A machine-learned model estimated all of the following values to approximate the stated functional; they are not calculations or measurements. Some random noise has been added.

Surrogate HSE06 binding energy (separated minus paired, all defects neutral) for P on the O sublattice as a nearest neighbour of the Ru interstitial in La2O3 (P-3m1): 3.1 eV.
The entry for a defect pair in germanium with substitutional vanadium next to a single Nb interstitial (remark: all defects neutral) records the surrogate HSE06 defect-defect binding energy as 2.2 eV.
For interstitial Zn with the Mn_Ge substitutional defect as its nearest neighbour in germanium (remark: all defects neutral), surrogate HSE06 gives the binding energy as 2.1 eV.
For the pair dissociation energy (energy needed to split the neutral pair into isolated neutral defects) of a defect pair in HfZrO4 with a single Ba atom replacing Hf next to Mn at an interstitial site, surrogate HSE06 yields 5.7 eV.
